According to ML-DFT-r2SCAN, Ni4B3 on AlN(000-1) has an energy per unit interface area of 2.17 J/m^2.